| Crystal | Symmetry | Method | Result |
|---|---|---|---|
| InCuEu | P6̄2m | ML-r2SCAN | intensity reflection coefficient at 450 nm 48.9 % |
| Li₂YBH₄S₂ | R3m | ML-r2SCAN+rVV10 and r2SCAN | binding energy of the hole polaron 130 meV |
| Ga₄Pt₃NiTi₂Hf | Pm | ML-r2SCAN | single-crystal elastic constant C12 134 GPa |
| NiPd7Au4 | P-1 | ML-r2SCAN | maximum spin moment within an atomic sphere 1.23 μ_B |